brannerite-type UTi₂O₆(312̄) surface
functional: ML-DFT-r2SCAN
surface energy γ: 0.89 J m-2

silica/Ag₃Mo interface
functional: ML-DFT-r2SCAN
remark: a learned potential made the glass
W_sep (unrelaxed): 0.20 J m-2

non-crystalline Ge₀.₃₆Zn₀.₃₅W₀.₂₉O₁.₉₄
functional: ML-DFT-r2SCAN
remark: a learned potential made the glass
ε(0): 9.4

PbSnAt4 (P-3)
functional: ML-DFT-r2SCAN
static εr: 31.3

Th₃CoNiS(011̄2) surface (P3̄m1)
functional: an ML model of the study of adsorption in HSE06+D4 (starting from r2SCAN's structures)
ΔE_H* (HSE06+D4): -0.94 eV

bilayer RhCu2Te4
functional: ML-r2SCAN+rVV10
remark: this method failed a lab check
work of separation W_sep: 0.602 J m-2

La5Mg2 (C2/m)
functional: ML-DFT-r2SCAN
ωp: 2.38 eV

Ca₃Y₃GaAg₅Sn₂(001) surface (C2/m)
functional: ML-DFT-r2SCAN
electron work function: 3.13 eV